ML-HSE06 with spin–orbit coupling gives In₀.₇₅Ga₀.₂₅P/In₀.₉₃₇₅Al₀.₀₆₂₅As₀.₇₅P₀.₂₅, coherently strained to (110)-oriented MgS₀.₈₁₂₅Te₀.₁₈₇₅ (remark: this method failed a lab check) a hole barrier from the first layer into the second of -0.51 eV.
ML-HSE06 with spin–orbit coupling gives Si₀.₉₀₆₂₅Ge₀.₀₉₃₇₅/GaAs₀.₆₂₅P₀.₃₇₅, coherently strained to (001)-oriented Ge (remark: this method failed a lab check) a hole barrier from the first layer into the second of 0.06 eV.
ML-HSE06 with spin–orbit coupling predicts that GaAs₀.₃₇₅Sb₀.₆₂₅/In₀.₁₈₇₅Al₀.₈₁₂₅As₀.₆₈₇₅Sb₀.₃₁₂₅, coherently strained to (001)-oriented InP (remark: this method failed a lab check) has a hole barrier from the first layer into the second of 0.60 eV.
ML-HSE06 with spin–orbit coupling gives Al₀.₇₅Ga₀.₂₅P/GaAs, coherently strained to (001)-oriented GaAs (remark: this method failed a lab check) a hole barrier from the first layer into the second of -0.76 eV.
ML-HSE06 with spin–orbit coupling gives In₀.₁₂₅Al₀.₁₂₅Ga₀.₇₅As₀.₆₂₅P₀.₃₇₅/InP, coherently strained to (001)-oriented GaAs (remark: this method failed a lab check) a hole barrier from the first layer into the second of 0.09 eV.
ML-HSE06 with spin–orbit coupling gives In0.625Ga0.375As0.625P0.375/GaAs0.5Sb0.5 on InP(001) (remark: this method failed a lab check) a hole barrier from the first layer into the second of -0.49 eV.
ML-HSE06 with spin–orbit coupling gives Hg₀.₀₆₂₅Mg₀.₉₃₇₅Se/In₀.₈₁₂₅Al₀.₁₈₇₅As, coherently strained to (001)-oriented GaAs (remark: this method failed a lab check) a hole barrier from the first layer into the second of -1.65 eV.
ML-HSE06 with spin–orbit coupling gives In0.0625Ga0.9375As/GaAs on GaAs(001) (remark: this method failed a lab check) a hole barrier from the first layer into the second of 0.03 eV.
ML-HSE06 with spin–orbit coupling predicts that GaAs₀.₆₈₇₅Sb₀.₃₁₂₅/GaAs₀.₈₁₂₅P₀.₁₈₇₅, coherently strained to (001)-oriented GaAs (remark: this method failed a lab check) has a hole barrier from the first layer into the second of 0.54 eV.
ML-HSE06 with spin–orbit coupling gives Al0.25Ga0.75As0.875Sb0.125/Al0.25Ga0.75As on In0.4375Al0.5625P(001) (remark: this method failed a lab check) a hole barrier from the first layer into the second of 0.23 eV.
ML-HSE06 with spin–orbit coupling gives In₀.₃₁₂₅Al₀.₆₈₇₅P/Al₀.₃₇₅Ga₀.₆₂₅P, coherently strained to (001)-oriented GaP (remark: this method failed a lab check) a hole barrier from the first layer into the second of -0.01 eV.
ML-HSE06 with spin–orbit coupling gives In0.3125Ga0.6875As0.8125Sb0.1875/In0.8125Ga0.1875As0.5P0.5 on GaAs(001) (remark: this method failed a lab check) a hole barrier from the first layer into the second of 0.44 eV.
ML-HSE06 with spin–orbit coupling gives MgS0.8125Se0.0625Te0.125/GaAs0.6875Sb0.3125 on InAs(001) (remark: this method failed a lab check) a hole barrier from the first layer into the second of -1.76 eV.
ML-HSE06 with spin–orbit coupling gives GaAs₀.₀₆₂₅P₀.₃₇₅Sb₀.₅₆₂₅/In₀.₆₈₇₅Ga₀.₃₁₂₅P₀.₅₆₂₅Sb₀.₄₃₇₅, coherently strained to (001)-oriented InP (remark: this method failed a lab check) a hole barrier from the first layer into the second of 0.01 eV.
ML-HSE06 with spin–orbit coupling gives In₀.₃₁₂₅Al₀.₆₈₇₅P/Al₀.₂₅Ga₀.₇₅As₀.₁₈₇₅P₀.₈₁₂₅, coherently strained to (001)-oriented GaAs (remark: this method failed a lab check) a hole barrier from the first layer into the second of -0.43 eV.
ML-HSE06 with spin–orbit coupling predicts that In₀.₆₈₇₅Al₀.₃₁₂₅As/In₀.₆₂₅Ga₀.₃₇₅As, coherently strained to (001)-oriented InAs₀.₅P₀.₅ (remark: this method failed a lab check) has a hole barrier from the first layer into the second of -0.18 eV.